Surrogate-model predictions

* Hf(10$\bar{1}$0) (P6$_{3}$/mmc)/ZnSb(001) (Pbca) interface: ML-estimated r2SCAN+rVV10 (remark: this method failed a lab check: work of separation) separation work 2.36 J/m2